Machine-learning estimates, not calculations

Task: estimate the surrogate HSE06 result for the Ga_Si substitutional defect directly beside the Be_Si substitutional defect in 3C-SiC.
Answer: energy lowering upon pairing, Be_Si(-1) + Ga_Si(-1) → Be_Si–Ga_Si(-2) -0.38 eV